According to ML-r2SCAN meta-GGA, Se-Ge-Al glass (26 at.% Ge and 19 at.% Al, balance Se) (remark: a learned potential made the glass) has a DC dielectric constant of 13.

At the ML-r2SCAN meta-GGA level, amorphous Hf61Si21Y18 oxide (remark: a learned potential made the glass) shows a DC dielectric constant of 15.

At the ML-r2SCAN meta-GGA level, amorphous Si68Zn16P16 oxide (remark: a learned potential made the glass) shows a DC dielectric constant of 4.7.

At the ML-r2SCAN meta-GGA level, Se-Sn-S-P glass (14 at.% Sn, 5 at.% S and 4 at.% P, balance Se) (remark: a learned potential made the glass) shows a DC dielectric constant of 10.